Estimates from a network trained on simulations for real and hypothetical materials

[ML-r²SCAN] Zn2P2Se7 (C2), at 300 K: C_V per unit volume = 1.5 MJ/(m³ K)
[ML-r²SCAN] Zr3NiIrBaAl3 (P-6, #174): bare conduction-electron plasma energy E_p = 2.6 eV